Learned estimates of DFT results for known or invented materials

Formula  Functional  n-SBH [eV]
Cu(001)–BaF2(110) interface  ML-r²SCAN+rVV10 with HSE06 band edges  3.67
Co(0001)–BaO-terminated BaTiO3(001) interface  ML-r²SCAN+rVV10 with HSE06 band edges  1.38
La(111) on LiCl(001) (rock salt structure)  ML-r²SCAN+rVV10 with HSE06 band edges  2.51
Hf(0001)–CaZrO3(001) interface  ML-r²SCAN+rVV10 with HSE06 band edges  0.86